Estimates, from a fitted model

Columns: ML-estimated elastic constant C12 [GPa]; ML-estimated highest optical phonon frequency [cm-1]; ML-estimated bulk modulus [GPa]; ML-estimated characteristic Debye temperature [kelvins]
ScPr4Cd0.95Mg0.05 28.9, 160, 37.7, 167
BiAgK₂Cl₆ [Fm3̄m] 21.2, 280, 25.8, 170
TlLu 59, 100, 63, 143
europium fluorochloride 36.0, 300, 56, 261
CaV2Fe10 72, 340, 128, 401
In₃Ag₅F₁₄ 51, 490, 56, 217
CaBr₃Cl 9.1, 300, 14.2, 143
Ni₃P₀.₉₈As₀.₀₂ 172, 420, 198, 375
Ti3N4 136, 740, 252, 768
Ca5Pd3 29.7, 200, 44.7, 232
W₂TiO₈ 74, 1000, 79, 336
Rh₀.₉Mn₀.₁ 147, 250, 240, 449
Ag₀.₉₃Au₀.₀₇ 92, 170, 109, 222
In₂CaI₈ 7.9, 220, 11.8, 109
Ti0.22V0.78 116, 280, 148, 340
Ir₃S₈ 66, 490, 128, 380